amorphous Sb42Ge4Bi54 by ML-r2SCAN+rVV10 (remark: a learned potential made the glass) → density 7.21 g/cm³
non-crystalline tungsten magnesium oxynitride (Mg/(W+Mg) = 0.13, N/(N+O) = 0.38) by ML-r2SCAN+rVV10 (remark: a learned potential made the glass) → density 7.20 g/cm³
non-crystalline Nb₀.₄₉Zr₀.₃₂Hf₀.₁₉O₂.₂₄₅ by ML-r2SCAN+rVV10 (remark: a learned potential made the glass) → density 5.63 g/cm³
non-crystalline Fe₀.₁₈B₀.₆P₀.₂₂ by ML-r2SCAN meta-GGA (remark: a learned potential made the glass) → density 4.84 g/cm³
non-crystalline In₀.₁₆Ge₀.₁₁S₀.₇₃ by ML-r2SCAN+rVV10 (remark: a learned potential made the glass) → density 3.18 g/cm³
amorphous Ta63Te33Ge4 oxide by ML-r2SCAN+rVV10 (remark: a learned potential made the glass) → density 6.70 g/cm³
non-crystalline Ge₀.₃₁Se₀.₄S₀.₂₉ by ML-r2SCAN+rVV10 (remark: a learned potential made the glass) → density 3.50 g/cm³
amorphous Si62Al25Cu13 oxide by ML-r2SCAN+rVV10 (remark: a learned potential made the glass) → density 2.62 g/cm³
amorphous La60Zn40 oxide by ML-r2SCAN+rVV10 (remark: a learned potential made the glass) → density 6.09 g/cm³
amorphous Si42Ga31Zn27 oxide by ML-r2SCAN+rVV10 (remark: a learned potential made the glass) → density 3.76 g/cm³
amorphous Hf90Te10 oxynitride with 33% N by ML-r2SCAN+rVV10 (remark: a learned potential made the glass) → density 9.44 g/cm³
non-crystalline Ge₀.₂₈As₀.₁Te₀.₅₁S₀.₁₁ by ML-r2SCAN+rVV10 (remark: a learned potential made the glass) → density 5.01 g/cm³
non-crystalline Hf₀.₄₉P₀.₄₃Sn₀.₀₈O₂.₂₁₅ by ML-r2SCAN+rVV10 (remark: a learned potential made the glass) → density 5.65 g/cm³
non-crystalline In–As (50 at.% In and 50 at.% As) by ML-r2SCAN+rVV10 (remark: a learned potential made the glass) → density 6.27 g/cm³
amorphous Y76Ni12Si8Hf4 oxide by ML-r2SCAN+rVV10 (remark: a learned potential made the glass) → density 5.25 g/cm³
a-Zr₀.₈₄Ta₀.₁₁Fe₀.₀₅ by ML-r2SCAN meta-GGA (remark: a learned potential made the glass) → density 7.49 g/cm³
amorphous In45Al21Zn20Ga14 oxide by ML-r2SCAN+rVV10 (remark: a learned potential made the glass) → density 5.70 g/cm³
amorphous Ca37Si34B29 oxide by ML-r2SCAN+rVV10 (remark: a learned potential made the glass) → density 2.61 g/cm³
amorphous K55Ga45 oxynitride with 34% N by ML-r2SCAN+rVV10 (remark: a learned potential made the glass) → density 3.84 g/cm³
non-crystalline Sn₀.₆₄In₀.₃Al₀.₀₆O₁.₈₂ by ML-r2SCAN+rVV10 (remark: a learned potential made the glass) → density 6.54 g/cm³
amorphous Zn41Mo36Sn16Ga7 oxide by ML-r2SCAN+rVV10 (remark: a learned potential made the glass) → density 5.70 g/cm³
amorphous Sc69Zr31 oxide by ML-r2SCAN+rVV10 (remark: a learned potential made the glass) → density 4.46 g/cm³
amorphous Sn87In8W5 oxide by ML-r2SCAN+rVV10 (remark: a learned potential made the glass) → density 6.61 g/cm³
amorphous Se74Ti9B9Ca8 oxide by ML-r2SCAN+rVV10 (remark: a learned potential made the glass) → density 3.99 g/cm³
non-crystalline Ga₀.₃₄Ti₀.₃₄Sn₀.₂₁Y₀.₁₁O₁.₇₇₅ by ML-r2SCAN+rVV10 (remark: a learned potential made the glass) → density 5.13 g/cm³
non-crystalline Hf₀.₇B₀.₁₉Zn₀.₁₁O₁.₇₉₅ by ML-r2SCAN+rVV10 (remark: a learned potential made the glass) → density 8.11 g/cm³
non-crystalline Ag₀.₁₂Sb₀.₀₆Te₀.₄₆Se₀.₃₆ by ML-r2SCAN+rVV10 (remark: a learned potential made the glass) → density 5.88 g/cm³
amorphous Ag74P14Hf12 oxide by ML-r2SCAN+rVV10 (remark: a learned potential made the glass) → density 7.18 g/cm³
amorphous Pb60Fe27Zr13 oxide by ML-r2SCAN+rVV10 (remark: a learned potential made the glass) → density 7.33 g/cm³
a-In–Sn (75 at.% In and 25 at.% Sn) by ML-r2SCAN+rVV10 (remark: a learned potential made the glass) → density 6.45 g/cm³
non-crystalline Zn₀.₄₆In₀.₃Ta₀.₂₄O₁.₅₁ by ML-r2SCAN+rVV10 (remark: a learned potential made the glass) → density 6.91 g/cm³
non-crystalline W₀.₄₁Hf₀.₂₂Zr₀.₂Ti₀.₁₇O₂.₄₁ by ML-r2SCAN+rVV10 (remark: a learned potential made the glass) → density 6.05 g/cm³